Learned estimates of DFT results for possibly hypothetical materials (not first-principles results).

Crystal & Method & Remark & Estimated optical gap E$_{opt}$ from Tauc extrapolation [eV] \\
\hline
amorphous germanium-arsenic-antimony-sulfur (21 at.% Ge, 25 at.% As, 12 at.% Sb and 42 at.% S) & ML-r2SCAN with HSE06's shift & a learned potential made the glass; this method failed a lab check & 1.2 \\
amorphous 87SiO$_{2}$–13TiO$_{2}$ (mol%) & ML-r2SCAN with HSE06's shift & a learned potential made the glass; this method failed a lab check & 5.1 \\
amorphous Zn50Sn18W17Al15 oxide & ML-r2SCAN with HSE06's shift & a learned potential made the glass; this method failed a lab check & 3.7 \\
amorphous Al-Mg-O (cation ratio Al:Mg = 57:43) & ML-r2SCAN with HSE06's shift & a learned potential made the glass; this method failed a lab check & 4.9 \\
amorphous arsenic-antimony-tellurium-selenium (9 at.% As, 9 at.% Sb, 58 at.% Te and 24 at.% Se) & ML-r2SCAN with HSE06's shift & a learned potential made the glass; this method failed a lab check & 0.7 \\
amorphous As34Sn8Se58 & ML-r2SCAN with HSE06's shift & a learned potential made the glass; this method failed a lab check & 1.4 \\
amorphous Zr-Al-Y-O (cation ratio Zr:Al:Y = 54:36:10) & ML-r2SCAN with HSE06's shift & a learned potential made the glass; this method failed a lab check & 5.3 \\
amorphous Bi15Sb14Se40Te31 & ML-r2SCAN with HSE06's shift & a learned potential made the glass; this method failed a lab check & 0.9 \\
amorphous germanium-tellurium-selenium (42 at.% Ge, 7 at.% Te and 51 at.% Se) & ML-r2SCAN with HSE06's shift & a learned potential made the glass; this method failed a lab check & 1.1 \\
amorphous Bi$_{48}$O$_{12}$N$_{40}$ & ML-r2SCAN with HSE06's shift & a learned potential made the glass; this method failed a lab check & 1.6 \\
amorphous Hf-Ca-Si-O (cation ratio Hf:Ca:Si = 63:24:13) & ML-r2SCAN with HSE06's shift & a learned potential made the glass; this method failed a lab check & 5.7 \\
amorphous Sr-Si-O (cation ratio Sr:Si = 63:37) & ML-r2SCAN with HSE06's shift & a learned potential made the glass; this method failed a lab check & 5.4 \\
amorphous As24Ge6Se47S23 & ML-r2SCAN with HSE06's shift & a learned potential made the glass; this method failed a lab check & 1.8 \\
amorphous Te34Ge9Se57 & ML-r2SCAN with HSE06's shift & a learned potential made the glass; this method failed a lab check & 1.0 \\
amorphous Al$_{19.9}$Si$_{19.9}$O$_{40.9}$N$_{19.2}$ & ML-r2SCAN with HSE06's shift & a learned potential made the glass; this method failed a lab check & 5.3 \\
amorphous B-Sr-In-O (cation ratio B:Sr:In = 44:43:13) & ML-r2SCAN with HSE06's shift & a learned potential made the glass; this method failed a lab check & 4.7 \\